These calculated values have been blurred a little, so none is exact

- polar orthorhombic HfO2 (space group Pca21), one Ti atom in place of a host Hf atom immediately neighbouring Zr occupying one Hf site: approximate HSE06 transition level above valence band (-1/-2) 4.95 eV